Estimated by a model fitted to DFT

{"formula": "SiC", "sg": "F-43m", "case": "Sr migration by the vacancy mechanism, 3C, on C's site, paired with a vacancy of C, charge +2", "xc": "ML-estimated r2SCAN", "migration barrier [eV]": 4.95}
{"formula": "monoclinic HfO2", "sg": "P21/c", "case": "Al on Hf's site next to Te on O's site", "xc": "ML-estimated HSE06", "complex binding energy for Al(Hf)⁻ + Te(O)²⁺ ⇌ (Al(Hf)–Te(O))⁺ (> 0 is attractive) [eV]": 2.56}